Estimated by a model fitted to DFT

Within surrogate r2SCAN+rVV10, a Hf(10-10) (P6<sub>3</sub>/mmc)/CdCN<sub>2</sub>(01-12) (R-3m) stack (remark: this method failed a lab check: work of separation) is found to have an ideal work of separation of 2.72 J/m².

Within surrogate r2SCAN+rVV10, CuAu(101) on LiGaO2(100) (β-NaFeO2 structure) (remark: this method failed a lab check: a work of adhesion's change between two substrates) is found to have an ideal work of separation of 1.44 J/m².

a Pb(110) (Fm-3m)/InOF(101) (Fddd) stack was studied in surrogate r2SCAN+rVV10 (remark: this method failed a lab check: work of separation), where its ideal work of separation equals 0.74 J/m².

P-6m2 MoC(10-10) on Fm-3m Ac(111) was studied in surrogate r2SCAN+rVV10, where its ideal work of separation equals 3.44 J/m².

Within surrogate r2SCAN+rVV10, a LaPd<sub>3</sub>(100) (Pm-3m)/Cd(0001) (P6<sub>3</sub>/mmc) stack is found to have an ideal work of separation of 2.65 J/m².

Within surrogate r2SCAN+rVV10, a LiPd(10-11) (P-6m2)/MoO<sub>2</sub>(010) (P2<sub>1</sub>/c) stack is found to have an ideal work of separation of 1.79 J/m².

Within surrogate r2SCAN+rVV10, P4/nmm HfSiS(001) on Pca21 HfO2(100) (remark: this method failed a lab check: work of separation) is found to have an ideal work of separation of 1.85 J/m².

Within surrogate r2SCAN+rVV10, a LaCd(110) (Pm-3m)/LiO(11-20) (P6<sub>3</sub>/mmc) stack (remark: this method failed a lab check: work of separation) is found to have an ideal work of separation of 5.28 J/m².